ML estimates for materials that may not exist (not simulated directly):

ML-r2SCAN gives LaRh4Sn (F-43m) an imaginary part of the relative permittivity at 633 nm of 28.0.

ML-r2SCAN gives ThGe (Pnma) an imaginary part of the relative permittivity at 633 nm of 21.1.

ML-r2SCAN predicts that Zr6NbAs2 (P-62m) has an imaginary part of the relative permittivity at 633 nm of 25.2.

ML-r2SCAN+rVV10 gives PbSe3 (I4/mmm) an imaginary part of the relative permittivity at 633 nm of 20.3.

ML-r2SCAN gives Ti3In2Rh (P2/m) an imaginary part of the relative permittivity at 633 nm of 22.0.

ML-r2SCAN gives Ca2Ga11TcNi8P2 (P-43m) an imaginary part of the relative permittivity at 633 nm of 20.5.

ML-r2SCAN predicts that Sr4GaSn (P4/mmm) has an imaginary part of the relative permittivity at 633 nm of 11.4.

ML-r2SCAN predicts that Gd3Al2Cu4Ni8C (Cmcm) has an imaginary part of the relative permittivity at 633 nm of 19.9.

ML-r2SCAN predicts that Mg2IrPt3Ga4 (P-4m2) has an imaginary part of the relative permittivity at 633 nm of 20.9.

ML-r2SCAN gives Mg10Si6Au3N5 (P6_3/mcm) an imaginary part of the relative permittivity at 633 nm of 9.4.

ML-r2SCAN gives Zn2NiAg (Fm-3m) an imaginary part of the relative permittivity at 633 nm of 9.5.

ML-r2SCAN+rVV10 predicts that Ni6SnSb2Te4Se (R-3m) has an imaginary part of the relative permittivity at 633 nm of 18.6.

ML-r2SCAN predicts that Ca2MgRh4Ge3 (P-4m2) has an imaginary part of the relative permittivity at 633 nm of 16.9.

ML-r2SCAN+U predicts that yttrium nickelate (R-3c) has an imaginary part of the relative permittivity at 633 nm of 3.9.

ML-r2SCAN gives Zr3Pd5 (Cmcm) an imaginary part of the relative permittivity at 633 nm of 15.5.

ML-r2SCAN predicts that Ti3Ni5B2 (P4/mbm) has an imaginary part of the relative permittivity at 633 nm of 20.1.

ML-r2SCAN predicts that BaTiInP2 (I-4m2) has an imaginary part of the relative permittivity at 633 nm of 8.6.

ML-r2SCAN gives Ba45La8Mg15In8 (C2/m) an imaginary part of the relative permittivity at 633 nm of 11.0.

ML-r2SCAN predicts that Ba3Ga2Si3 (Cmcm) has an imaginary part of the relative permittivity at 633 nm of 13.5.

ML-r2SCAN predicts that CaCu2Sb2 (P4/nmm) has an imaginary part of the relative permittivity at 633 nm of 11.4.

ML-r2SCAN predicts that BaSr3Ca3 (R-3) has an imaginary part of the relative permittivity at 633 nm of 4.8.

ML-r2SCAN gives La2CuAu (P4mm) an imaginary part of the relative permittivity at 633 nm of 16.2.

ML-r2SCAN predicts that Ca21Sc7Ag3Pt29 (P4/mmm) has an imaginary part of the relative permittivity at 633 nm of 12.7.

ML-r2SCAN predicts that D03 Fe3Ni has an imaginary part of the relative permittivity at 633 nm of 19.9.

ML-r2SCAN+rVV10 predicts that Y8AsPo3Se3 (R-3m) has an imaginary part of the relative permittivity at 633 nm of 7.5.

ML-r2SCAN predicts that Nb3AsTe3 (P63/m) has an imaginary part of the relative permittivity at 633 nm of 13.2.

ML-r2SCAN gives Y3Mg2FeCoSn (P-6m2) an imaginary part of the relative permittivity at 633 nm of 19.2.

ML-r2SCAN+rVV10 predicts that Pd2RhTe6 (C2/m) has an imaginary part of the relative permittivity at 633 nm of 23.1.

ML-r2SCAN gives CaAu3Zn3 (Pmmn) an imaginary part of the relative permittivity at 633 nm of 13.7.

ML-r2SCAN predicts that La8PtCo2 (C2/m) has an imaginary part of the relative permittivity at 633 nm of 22.3.

ML-r2SCAN predicts that BaAg4ZnIn2 (R-3m) has an imaginary part of the relative permittivity at 633 nm of 14.6.

ML-r2SCAN gives TiHfCo2Al4 (Amm2) an imaginary part of the relative permittivity at 633 nm of 21.8.